At the ML-DD-RSH-CAM level, Al on Mg's site in Cu2MgSnSe4 in I-4 (remark: further charges may be stable) shows a (+1/0) level relative to the valence band maximum of 1.4 eV. According to ML-HSE06 hybrid DFT, the point defect V_O in C6H4Cl2N2O in #2 (remark: further charges may be stable) has a (+1/0) level relative to the valence band maximum of 0.4 eV. At the ML-r²SCAN with HSE06 band edges level, the point defect Pt_Mg in Mg3WN4 in #31 (remark: further charges may be stable) shows a (+1/0) level relative to the valence band maximum of 1.5 eV. According to ML-r²SCAN with HSE06 band edges, the point defect Ba_K in K3VO3S in #11 (remark: further charges may be stable) has a (+1/0) level relative to the valence band maximum of 3.4 eV.